Learned estimates of DFT results for possibly hypothetical materials.

| Compound | Space group | System | Theory | Surface formation energy [J/m²] |
|---|---|---|---|---|
| Sr$_{4}$MgO$_{8}$ (01$\bar{1}$2) | R$\bar{3}$m, no. 166 | - | ML-r²SCAN | 0.60 |
| Sn(NH3)2(SH4)F4·H2O | P1 | (010) surface | ML-r2SCAN+rVV10 | 0.22 |
| Tl2GeS3 | C2/c | (010) surface | ML-r2SCAN+rVV10 | 0.25 |
| Mo$_{2}$Mn (01$\bar{1}$1) | P$\bar{3}$m1, no. 164 | - | ML-r2SCAN+rVV10 | 2.96 |
| PbCdKRb (1 0 0) | Ama2, no. 40 | - | ML-r²SCAN | 0.20 |
| RhRuNi$_{2}$ (1 0 0) | I$\bar{4}$m2, no. 119 | - | ML-r²SCAN | 2.55 |
| Bi$_{6}$O$_{8}$Se (1 1 3) | P4/mmm, no. 123 | - | ML-r2SCAN+rVV10 | 0.53 |
| Mn$_{2}$CoO$_{5}$ (1 0 1) | Imma, no. 74 | - | ML-r²SCAN | 1.15 |
| AlPd$_{5}$V (0 0 1) | P4/mmm, no. 123 | - | ML-r²SCAN | 1.67 |
| CaSO$_{4}$ (1 1 0) | Pmn2$_{1}$, no. 31 | - | ML-r2SCAN+U | 0.48 |
| InGaCs$_{2}$Se$_{4}$ (1 1 $\bar{1}$) | C2/c, no. 15 | - | ML-r²SCAN | 0.20 |
| Zn$_{2}$YAsN (1 0 0) | Cmcm, no. 63 | - | ML-r²SCAN | 0.78 |
| Sn$_{8}$HfPb$_{7}$Se$_{16}$ (0 1 0) | P1, no. 1 | - | ML-r²SCAN | 0.21 |
| V$_{2}$BaO$_{6}$ (0 1 0) | Pbcn, no. 60 | - | ML-r2SCAN+U+rVV10 | 0.65 |
| TaV5BAs3N | P-4 | (101) surface | ML-r²SCAN | 1.73 |
| Zn$_{5}$Pd$_{6}$Ca (1 1 0) | Cmmm, no. 65 | - | ML-r2SCAN+rVV10 | 1.47 |
| Ba4In2O | P21/m | (001) surface | ML-r²SCAN | 0.36 |
| Cd4BeS5 | I-4 | (101) surface | ML-r2SCAN+rVV10 | 0.68 |
| AlAu$_{5}$ (1 0 $\bar{1}$) | P2$_{1}$/c, no. 14 | - | ML-RPBE | 0.61 |
| CuKGeTe$_{2}$ (0 0 1) | Pnma, no. 62 | - | ML-r²SCAN | 0.19 |
| Fe$_{7}$YTm$_{8}$O$_{24}$ (0 0 1) | P$\bar{1}$, no. 2 | - | ML-r²SCAN | 1.42 |
| Pd$_{2}$Ca$_{2}$Si (0 0 1) | C2/c, no. 15 | - | ML-r²SCAN | 1.03 |
| SrAlB3O7 | Cmme | (110) surface | ML-r²SCAN | 1.23 |
| PtBa$_{2}$K (01$\bar{1}$2) | P$\bar{3}$m1, no. 164 | - | ML-r2SCAN+rVV10 | 0.28 |
| TiIr$_{4}$ (3 1 0) | I4/m, no. 87 | - | ML-r²SCAN | 2.51 |
| Ni$_{16}$HoY$_{2}$ (01$\bar{1}$2) | R3m, no. 160 | - | ML-r²SCAN | 2.07 |
| Mg$_{2}$AgBS$_{4}$ (0 0 1) | I$\bar{4}$2m, no. 121 | - | ML-r²SCAN | 0.71 |
| Sn$_{4}$GeS$_{4}$Se (10$\bar{1}$7) | R3m, no. 160 | - | ML-r²SCAN | 0.21 |
| InRu$_{4}$Au$_{3}$ (1 2 0) | Aem2, no. 39 | - | ML-r²SCAN | 1.15 |
| InZr$_{4}$N (1 0 0) | C2/m, no. 12 | - | ML-r²SCAN | 1.66 |
| UGd$_{2}$N$_{4}$ (0 1 0) | Pbam, no. 55 | - | ML-r²SCAN | 1.42 |
| Na$_{6}$O$_{5}$VCl (1 1 0) | F$\bar{4}$3m, no. 216 | - | ML-r2SCAN+rVV10 | 0.54 |